CaHf3Ga2 in Cmcm, #63 / ML-DFT (r2SCAN) / interband part of Im ε(ω) at a photon energy of 0.75 eV: 33.3
Ti2RhPt5 in Pbam, #55 / ML-DFT (r2SCAN) / hyperbolic spectral bandwidth Δ(ħω): 0.000 eV
Tl2MnTeO6 in R3 / ML-r²SCAN+U / c_v at 298 K: 0.288 J/g·K
LaPd2Bi in I4/mmm / ML-r²SCAN+rVV10 / crystallographic density D_x: 10.5 g/cm3
rhombohedral RbNdS2 (10-14)/orthorhombic Rh2S3 (100) interface / ML-r²SCAN+rVV10 / interface dipole: -1.44 eV
BaPd2InGe in P4/nmm, #129 / ML-DFT (r2SCAN) / solar-weighted absorptance of an optically thick sample: 35.2 %
Sc3PdAg2 in R-3m, #166 / ML-DFT (r2SCAN) / crystallographic density D_x: 6.51 g/cm3
Mn2CoGe3 in Cmmm, #65 / ML-DFT (r2SCAN) / longitudinal wave speed c_L: 5.23 km s⁻¹